MoNiPdPt (space group #99)
functional: ML-r²SCAN
shear modulus of elasticity: 101 GPa

Sr4N2AtBr (space group #166)
functional: ML-r2SCAN+rVV10
shear modulus of elasticity: 30.9 GPa

TaCoNiB2 (space group #119)
functional: ML-r²SCAN
shear modulus of elasticity: 197 GPa

ThMgAg5S5 (space group Immm)
functional: ML-r2SCAN+rVV10
shear modulus of elasticity: 20.4 GPa

Ru3ScTi2O9 (space group P-3m1)
functional: ML-r²SCAN
shear modulus of elasticity: 89 GPa

YNb24Sn3MoC3 (space group #194)
functional: ML-r²SCAN
shear modulus of elasticity: 69 GPa

SiO(SeO3) (space group #33)
functional: ML-r2SCAN+rVV10
shear modulus of elasticity: 24.5 GPa

NiGaSb (space group #216)
functional: ML-r²SCAN
shear modulus of elasticity: 37.3 GPa

BaPt8 (space group I4/m)
functional: ML-r²SCAN
shear modulus of elasticity: 55 GPa

Ba4CdSiSe5 (space group #2)
functional: ML-r2SCAN+rVV10
shear modulus of elasticity: 17.8 GPa

Nb4PSiC2 (space group #187)
functional: ML-r²SCAN
shear modulus of elasticity: 121 GPa

Ti5MoZn2 (space group #139)
functional: ML-r²SCAN
shear modulus of elasticity: 48.2 GPa